# Estimates from a network trained on simulations (not calculations)

Calculations on an oxygen-site vacancy in rhombohedral Na2Sb4O11 (R-3c) with ML-HSE06 (remark: further charges may be stable) yield a (0/+1) CTL above the VBM of 2.72 eV.
Calculations on praseodymium at the calcium position in orthorhombic Ca2MgAs2 (Cmc2_1) with ML-r2SCAN+rVV10 with HSE06 band edges (remark: further charges may be stable; 4f levels left out) yield a (0/+1) CTL above the VBM of 1.81 eV.
Calculations on carbon at the oxygen position in rhombohedral Li6SrPb2O6 (R-3) with ML-r2SCAN with HSE06 band edges (remark: further charges may be stable) yield a (0/+1) CTL above the VBM of 1.92 eV.
With ML-r2SCAN with HSE06 band edges, we obtain for ruthenium at the lutetium position in rhombohedral Lu3InO6 (R-3) (remark: further charges may be stable) a (0/+1) CTL above the VBM of 2.23 eV.
Calculations on erbium at the calcium position in monoclinic CaBi2O4 (C2/m) with ML-HSE06 (remark: further charges may be stable; 4f levels left out) yield a (0/+1) CTL above the VBM of 3.02 eV.
Calculations on lithium at the zinc position in monoclinic ZnMo2O7 (P2_1) with ML-HSE06 (remark: further charges may be stable) yield a (0/+1) CTL above the VBM of 1.03 eV.
With ML-r2SCAN with HSE06 band edges, we obtain for iridium at the nitrogen position in cubic silicon nitride (Si3N4) (Fd-3m) (remark: further charges may be stable) a (0/+1) CTL above the VBM of 2.52 eV.
With ML-r2SCAN+rVV10 with HSE06 band edges, we obtain for aluminum at the zinc position in cubic ordered Cd0.75Zn0.25Se (P-43m) (remark: further charges may be stable) a (0/+1) CTL above the VBM of 1.69 eV.
Calculations on chlorine at the sulfur position in orthorhombic germanium(IV) sulfide (GeS2) (Pbcn) with ML-r2SCAN with HSE06 band edges (remark: further charges may be stable) yield a (0/+1) CTL above the VBM of 1.86 eV.
With ML-r2SCAN+rVV10 with HSE06 band edges, we obtain for selenium at the antimony position in rhombohedral CuSbS3 (R-3) (remark: further charges may be stable) a (0/+1) CTL above the VBM of 0.54 eV.
With ML-HSE06, we obtain for a selenium-on-zinc antisite defect in cubic ordered Mg0.25Zn0.75Se (P-43m) (remark: further charges may be stable) a (0/+1) CTL above the VBM of 0.69 eV.
With ML-DD-RSH-CAM, we obtain for bromine at the selenium position in cubic calcium selenide (CaSe) (Fm-3m) (remark: further charges may be stable) a (0/+1) CTL above the VBM of 3.44 eV.
With ML-r2SCAN+rVV10 with HSE06 band edges, we obtain for Ga on Cd's site in Cd3TeS2 (Fdd2) (remark: further charges may be stable) a (0/+1) CTL above the VBM of 1.67 eV.
Calculations on an aluminum-on-tin antisite defect in tetragonal ZnAl2SnN4 (I-42m) with ML-HSE06 (remark: further charges may be stable) yield a (0/+1) CTL above the VBM of 0.03 eV.
With ML-HSE06, we obtain for an oxygen self-interstitial in cubic Ca6TiO8 (Fm-3m) (remark: further charges may be stable) a (0/+1) CTL above the VBM of 1.01 eV.
With ML-HSE06, we obtain for hydrogen in an interstitial position in orthorhombic AlGa2N3 (Cmc2_1) (remark: further charges may be stable) a (0/+1) CTL above the VBM of 3.24 eV.